Estimates from a network trained on simulations for real and hypothetical materials (not simulated directly):

Crystal, Symmetry, System, Method, Remark, Result
amorphous Ca52Al48 oxide, -, -, ML-r2SCAN with HSE06's shift, a learned potential made the glass; this method failed a lab check, predicted Tauc gap 5.17 eV
monoclinic La2FeIn2, No. 12, -, ML-r2SCAN, -, predicted band gap 0.00 eV
"magnesium iodide (01-11)/potassium tetrachloroplatinate (111) stack, coincidence cell 2", -, -, ML-r2SCAN+rVV10 with HSE06 band edges, -, valence offset (film less substrate) 0.42 eV
rhombohedral Sr3NiMnO6, No. 167, "(11-20) face, from the bulk band edges", ML-r2SCAN+U, -, ionization potential 3.43 eV
triclinic SiNi9Ge2P6O30, No. 1, "single Ni ↔ Ge site swap, charge: 0", ML-r2SCAN, -, energy to exchange two nearby atoms 2.20 eV
monoclinic Fe3Ru3Pd2, No. 10, -, ML-r2SCAN, -, plasma frequency 3.49 eV
monoclinic lutetium tantalate, No. 15, "strontium atom occupying a tantalum lattice site, growth conditions giving the lowest defect formation energy", ML-r2SCAN with HSE06 band edges, further charges may be stable, formation energy with Fermi level in mid gap 2.12 eV
titanium disilicide (010) (Fddd) grown on copper gallium telluride (110), -, -, ML-r2SCAN+rVV10, this method failed a lab check, work of separation 1.29 J/m²
NdTiNbO6, Pna21, -, ML-r2SCANh, -, static permittivity 44.0
hexagonal zinc sulfide (10-10) [4H polytype] grown on hexagonal molybdenum ditelluride (0001), -, -, ML-r2SCAN+rVV10, this method failed a lab check, work of separation 0.30 J/m²
monoclinic LaHfZr4SnTaO16, No. 4, (0 0 1) face, ML-r2SCAN, -, surface energy 1.32 J/m²
monoclinic C12H21NO3S, No. 4, -, ML-r2SCAN+rVV10, -, hole mass 12.7 m_e
tetragonal La5Al6TlS17, No. 82, -, ML-r2SCAN, -, mean electron mass 5.2 electron masses
monoclinic BaSr5Te3S3, No. 12, "(1 1 1) face, from the bulk band edges", ML-HSE06, -, ionization potential 4.73 eV
non-crystalline Si0.64H0.36 (1.797 g/cm3), -, -, ML-r2SCAN+rVV10, a learned potential made the glass, Young's modulus 52.6 GPa
monoclinic BaSr3Al2In6P8, No. 5, "single In ↔ P site swap, charge: 0", ML-r2SCAN, -, energy to exchange two nearby atoms 1.87 eV